Approximate values from a learned model for known or invented materials

With ML-r2SCAN, we obtain for ScHo$_3$S$_6$ [Ibca] an electronic permittivity of 5.81.
With ML-r2SCAN, we obtain for TaH$_5$C$_5$O$_6$ [Pnma] an electron effective mass of 2.8 electron masses.
With ML-r2SCAN, we obtain for an amorphous SiO$_2$/HfO$_2$ stack with a layer of tin oxide (remark: a learned potential made the glass; this method failed a lab check; the HfO2 is largely crystalline) a threshold shift of -0.016 V.
With ML-r²SCAN+rVV10 with HSE06 band edges, we obtain for ML GaTe in contact with Ru(0001) (remark: this method failed a lab check) an electron barrier of 0.75 eV.